Read every value below as a machine-learned estimate of what the stated method would give, not as a calculation or measurement. Some random noise has been added.

For SiGe containing one Ni atom in place of a host Si atom and Be occupying one Ge site as nearest neighbours (remark: all defects neutral), ML-estimated HSE06 gives the defect-pair binding energy as about 0.3 eV.
Question: For the vanadium interstitial held at a monovacancy with one P substituted in its first shell in Si (Fd-3m), what is the capture energy (drop in energy on adding one neutral interstitial to the neutral cluster) in ML-estimated HSE06? Answer: 3.00 eV.
Using ML-estimated HSE06, we find that the pairing energy (isolated neutral defects minus neutral pair, positive if bound) for a single B atom replacing Si as a nearest neighbour of W substituting for Si in SiGe, ordered as zinc blende (the real alloy is random) is about 0.06 eV.
Property: binding energy (cost of moving the two defects far apart, all species neutral); system: F at an interstitial site and the La-on-Si substitution side by side in Si; ML-estimated HSE06 value: about 2.29 eV.
